However they are worded, all statements below give machine-learned estimates of the named method's results, not calculations or measurements. Some random noise has been added.

The table lists the surrogate DFT (r2SCAN) interfacial dopant segregation energy for the cobalt interstitial at the interface between PdSi (MnP type) and Si(110) (remark: an idealized interface) as about -1.41 eV.
Question: For an extra niobium atom between lattice sites at the a-In0.9P0.1O1.6/Si(001) interface (remark: an idealized interface; a learned potential made the glass), what is the minimum segregation energy (interface minus semiconductor interior, at the most favourable site) in surrogate DFT (r2SCAN)? Answer: -0.35 eV.
Property: interface segregation energy; system: a single zinc atom replacing Si at the plane of contact between Os and Si(001) (remark: an idealized interface); surrogate DFT (r2SCAN) value: -1.9 eV.
What does surrogate DFT (r2SCAN) give for the solute segregation energy (energy with the dopant at its preferred interface site less that with it in the semiconductor) of the ScIr (relaxed from COD 1537629)/Si(111) heterointerface hosting one sodium atom in an interstitial position (remark: an idealized interface)? about -0.52 eV.
Method: surrogate DFT (r2SCAN); property: segregation energy (best interface site versus semiconductor bulk, negative values favour pile-up); structure: gallium on the Si sublattice at the boundary between Si(110) and a film of IrSi (remark: an idealized interface); value: about -1.12 eV.
Evaluating the best-site segregation energy for phosphorus occupying one Si site at the boundary between Si(111) and a film of YRh (relaxed from COD 2310893) (remark: an idealized interface) with surrogate DFT (r2SCAN) gives -1.0 eV.
The predicted segregation energy (final minus initial energy as the dopant leaves the semiconductor interior for the best interface site) for the ScGa3/Si(110) interface with an extra aluminum atom between lattice sites (remark: an idealized interface), using surrogate DFT (r2SCAN), is -2.15 eV.
If surrogate DFT (r2SCAN) is used for an interface between HfGe and Si(110) containing a single cobalt interstitial (remark: an idealized interface), the resulting segregation energy (energy change on moving the dopant from inside the semiconductor to its most stable interface site) is -2.27 eV.
